Properties predicted by machine learning for real and hypothetical materials (not calculations):

* Ca8Be3Al4Zn7O24 (P-1): ML-r²SCAN+rVV10 bulk modulus 131 GPa
* SrLa₂SnTe₂ (#164): ML-r2SCAN bulk modulus 44 GPa
* Ba2CePtO6 (Fm-3m): ML-r²SCAN+U bulk modulus 154 GPa
* HoPt4 (Imma): ML-r2SCAN bulk modulus 198 GPa